Estimates from a network trained on simulations for possibly hypothetical materials (not simulated directly)

BaO(001)/Cd(0001) interface; ML-r2SCAN+rVV10 (remark: this method failed a lab check); work of separation 0.6 J/m²
CdF2(110)/CuZn(110) interface; ML-r2SCAN+rVV10 (remark: this method failed a lab check); work of separation 1.1 J/m²
CoAl(110) on V2C(110) (ζ-Fe2N structure); ML-r2SCAN+rVV10 (remark: this method failed a lab check); work of separation 3.8 J/m²
BaSO4(001)/Ni(111) interface; ML-r2SCAN+rVV10 (remark: this method failed a lab check); work of separation 0.6 J/m²